Task: estimate the ML-r2SCAN+U result for the Mg–Mn antisite pair in La2MgMnO6 (space group R-3) (charge: 0).
Answer: ΔE for site exchange of a nearby atom pair 1.64 eV